Calculated results with some random noise added

Crystal & Case & Method & Remark & Defect-pair binding energy for Lu_Hf(0) + Sr_Hf(+2) → Lu_Hf–Sr_Hf(+2) [eV] \\
\hline
m-HfO2 & nearest-neighbour configuration of a single Lu atom replacing Hf and Sr on the Hf sublattice & approximate HSE06 & the host may rearrange around Lu_Hf–Sr_Hf(+2); the host may rearrange around Sr_Hf(+2) & 0.36 \\